Estimated by a model fitted to DFT

crystal  case  method  binding energy (EF at the CBM, positive if bound) [eV]
α-Al2O3  C–S complex (C_O–S_O)  ML-estimated HSE  0.71